Values estimated by a neural network (not calculations):

GaFe3Co4S8O4 in No. 148
functional: ML-r2SCAN+rVV10
cv at 298 K: 0.524 kJ/(kg K)

Ba2Y4Zn31Sn7Ru4 in P2/m
functional: ML-r2SCAN
mean ε2 over 800–2500 nm (interband only, no Drude term): 42.3